Formula & Space group & Theory & Result \\
\hline
Sr2MnFe3As4 & P-4m2 & ML-r2SCAN & spin polarisation at Fermi level -1 % \\
At$_3$K$_5$O$_2$Rb$_2$ & I4/mmm & ML-r2SCAN+rVV10 shifted to the HSE06 gap & refractive index at 589 nm (across c) 1.84 \\
Cu$_3$Ir & Imm2 & ML-r2SCAN & interband ε2 (0.75 eV) 53 \\
Sc4Rh2Cu & R-3m & ML-r2SCAN & states at Fermi level 0.62 per eV per atom \\
CdGeLi$_2$Te$_4$ & I$\bar{4}$ & ML-r2SCAN+rVV10 shifted to the HSE06 gap & refractive index at 589 nm (along c) 3.15 \\
BeSnTe$_2$ & R$\bar{3}$m & ML-r2SCAN+rVV10 & minimum lattice thermal conductivity 0.483 W/(m K) \\
ScMn11Nb4Ni6Mo2 & Pmmn & ML-r2SCAN & absorption of a small sphere in water (700 to 1350 nm) 3.60 μm²/μm³ \\
TaBi3Te11Pd7 & P-3m1 & ML-r2SCAN+rVV10 & reflectance (650 nm) 61.2 % \\